Estimated by a model fitted to DFT

{"compound": "monoclinic HfO2", "system": "pair made of an Al-on-Hf substitution and a Te-on-O substitution", "method": "ML-predicted hybrid DFT (HSE06)", "remark": "shallow levels aren't counted", "transition level above valence band (+1/-1) [eV]": 2.43}